formula; functional; remark; hole barrier [eV]
ScNi₂Ga/Ga₂AsP(001) stack; ML-r2SCAN with HSE06 band edges; this method failed a lab check; 1.06